Approximate values: calculated results with some random noise added.

In this work, the segregation energy relative to the bulk for sample 3 of silicon contacted by amorphous Pt0.50Si0.50 with the Si atom at site 1 of plane 1 (adjacent to 2 Pt and 2 Si) replaced by P at the approximate r2SCAN (VASP, unrelaxed, k points: 4, spin orbit: False) level is -0.9 eV.
Density functional theory with approximate HSE06+SOC puts the segregation energy relative to the bulk for Sb for Si in plane 5 (site 1, with 1 Ge and 3 Si as neighbours) at a contact of amorphous Ti0.50(Si,Ge)0.50 on Si0.5Ge0.5, wide sample 2 at -0.66 eV.
With exchange and correlation described by approximate DFT-HSE06, the segregation energy from bulk Si for Be in place of Ge or Si at the interface of Si0.75Ge0.25 on Si(001) (1.69×10¹⁴ per cm²) (remark: the alloy is an ordered stand-in) is about -0.3 eV.
Approximate DFT-HSE06 (0/-1) charge transition level below the CBM for La on Zr's site next to Sr on Hf's site in HfZrO4 (Pc, an ordered alloy): about 4.53 eV.
The entry for the AlGaAs (Al fraction 0.8125)–AlAsP (P fraction 0.5625) heterointerface (substrate: GaAs(110)) records the approximate HSE06+SOC valence band offset (Al0.8125Ga0.1875As relative to AlAs0.4375P0.5625) as 0.34 eV.
The value we adopt for the approximate r2SCAN with HSE06 band edges φ_Bp of the RuGa/diamond (001) contact (remark: this method failed its lab check) is about 0.80 eV.
We consider silicon contacted by amorphous Mo0.33Si0.67 (sample 2) with Sb in place of Si at site 1 of plane 5 (4 neighboring Si atoms), for which the approximate HSE06+SOC segregation energy relative to the bulk is about -0.46 eV.
[approximate DFT-HSE06] The migration barrier for 3D percolation for migration of the Mn interstitial in elemental silicon (Fd-3m, #227, diamond-cubic, q = +1, unpaired electrons: 4) is about 0.9 eV.
Turning to O-site S complexed with Hf-site W in monoclinic hafnium(IV) oxide (P21/c, #14) (remark: a level of S_O–W_Hf may be missing), the approximate DFT-HSE06 pair binding energy (neutral defects, positive = bound) amounts to about 0.7 eV.
What does approximate r2SCAN+rVV10 with HSE06 band edges give for the valence band offset (RbTbS2 relative to Ta2O5) of a R-3m RbTbS2 (10-14)/C2/c Ta2O5 (100) stack (remark: 4f levels left out)? 2.78 eV.
In the approximate r2SCAN+rVV10 description of ZrTe2/InSe monolayer, the unrelaxed interfacial cleavage energy is 0.83 J m-2.
This section concerns O on N's site next to interstitial N in wurtzite AlN (P63mc), whose pair binding energy (neutral defects, positive = bound) in approximate DFT-HSE06 is 3.9 eV.
Approximate r2SCAN+rVV10 with HSE06 band edges | an I-42d CuGaSe2 (101)/P63/mmc InGaO3 (11-20) stack | valence band offset (CuGaSe2 relative to InGaO3) | about 2.79 eV
The (+1/-2) charge transition level above the VBM for Ga-site Sn complexed with a Ga-site vacancy in indium gallium zinc oxide (P2/m, #10, chemically ordered alloy) (remark: the host may rearrange around Sn_Ga–v_Ga(+1)), according to approximate DFT-r2SCAN, is 0.41 eV.
[approximate DFT-HSE06] The pair binding energy (Fermi energy at mid-gap, positive = bound) for Ga-site Ca complexed with interstitial H in monoclinic gallium sesquioxide is 0.66 eV.
Estimated segregation energy relative to the bulk for an atom of antimony inserted among 4 Zr and 5 Si neighbours in a void of the amorphous Zr0.50Si0.50 contact film on Si (sample no. 2, site no. 2) (approximate r2SCAN (VASP, unrelaxed)): about 1.89 eV.
The approximate r2SCAN+rVV10 with HSE06 band edges data give the conduction band offset (BaSiF6 relative to ZrO2) for a R-3m BaSiF6 (10-10)/Pca21 ZrO2 (100) stack as about 2.00 eV.
Property: work of separation with slabs frozen at the interface geometry; system: a film of crystalline NbPt on Al2O3, with 2 interfacial O atoms per nm² (remark: a learned potential made the glass); approximate DFT-r2SCAN value: about 2.87 J m-2.
